Output of a DFT surrogate for known or invented materials (not first-principles results).

We ran an ML model of the study of a defect (r²SCAN, against HSE06's band edges) on interstitial Rh in cubic ordered In1.5Ga0.5O3 (space group Ia-3, #206) (remark: further charges may be stable) and found that its E_f(defect) at EF = (EV + EC)/2 for the most favorable chemical potentials is 2.00 eV. We ran ML-r²SCAN with HSE06 band edges on a missing Hf atom in monoclinic HfRbCsO3 (space group P21/m, #11) (in the growth that favours it most) (remark: further charges may be stable) and found that its formation energy with the Fermi level at midgap is 2.56 eV. When S on the As site in triclinic Nd3AsSe6 (space group P-1, #2) (in the growth that favours it most) is calculated with ML-r²SCAN+rVV10 with HSE06 band edges (remark: further charges may be stable), the formation energy with the Fermi level at midgap is 1.28 eV. When F on the O site in rhombohedral Ba3(PO4)2 (barium phosphate) (space group R-3m, #166) is calculated with an ML model of the study of a defect (r²SCAN, against HSE06's band edges) (remark: further charges may be stable), the E_f(defect) at EF = (EV + EC)/2 for the most favorable chemical potentials is 1.18 eV. When Sc on the Cd site in hexagonal CdTe (cadmium telluride) (space group P6422, #181) (in the growth that favours it most) is calculated with ML-r²SCAN+rVV10 with HSE06 band edges (remark: further charges may be stable), the formation energy with the Fermi level at midgap is 0.25 eV. We ran ML-r²SCAN with HSE06 band edges on Hf on Pa's site in Na2PaUO6 (space group P21/c) (in the growth that favours it most) (remark: further charges may be stable) and found that its formation energy with the Fermi level at midgap is 0.05 eV. When Ce on the In site in tetragonal ordered InSb0.5P0.5 (space group I-42d, #122) is calculated with an ML model of the study of a defect (r²SCAN+rVV10, against HSE06's band edges) (remark: further charges may be stable), the E_f(defect) at EF = (EV + EC)/2 for the most favorable chemical potentials is 2.21 eV. We ran ML-r²SCAN+rVV10 with HSE06 band edges on a missing Ag atom in monoclinic SnCdAg2Se3S (space group Cm, #8) (in the growth that favours it most) (remark: further charges may be stable) and found that its formation energy with the Fermi level at midgap is 0.44 eV. When P on Si's site in SiC (space group F-43m) is calculated with an ML model of the study of a defect (r²SCAN, against HSE06's band edges, with one trapped carrier's self-interaction removed) (remark: further charges may be stable), the E_f(defect) at EF = (EV + EC)/2 for the most favorable chemical potentials is -0.39 eV. We ran ML-r²SCAN with HSE06 band edges on C on the O site in cubic TiSr6O8 (space group Fm-3m, #225) (in the growth that favours it most) (remark: further charges may be stable) and found that its formation energy with the Fermi level at midgap is 2.62 eV. We ran ML-r²SCAN with HSE06 band edges on Ga on Si's site in Cu2BeSiSe4 (space group I-42m) (in the growth that favours it most) (remark: further charges may be stable) and found that its formation energy with the Fermi level at midgap is -0.21 eV. When a missing Se atom in orthorhombic Zn4CdSe4O (space group Imm2, #44) (in the growth that favours it most) is calculated with ML-r²SCAN with HSE06 band edges (remark: further charges may be stable), the formation energy with the Fermi level at midgap is 1.23 eV. We ran ML-r²SCAN with HSE06 band edges on a Rh-on-F antisite in monoclinic RhAgF4 (space group P21/c, #14) (in the growth that favours it most) (remark: further charges may be stable) and found that its formation energy with the Fermi level at midgap is 3.10 eV. We ran ML-r²SCAN with HSE06 band edges on a Sr-on-S antisite in triclinic SnSr2BaS4 (space group P-1, #2) (in the growth that favours it most) (remark: further charges may be stable) and found that its formation energy with the Fermi level at midgap is 3.82 eV. When Br on S's site in Cu2GaAlSe2S2 (space group C2) (in the growth that favours it most) is calculated with ML-r²SCAN with HSE06 band edges (remark: further charges may be stable), the formation energy with the Fermi level at midgap is 1.21 eV. When O vacancy in Zn2SiO4 (space group P21/c) (in the growth that favours it most) is calculated with ML-r²SCAN with HSE06 band edges (remark: further charges may be stable), the formation energy with the Fermi level at midgap is 1.08 eV.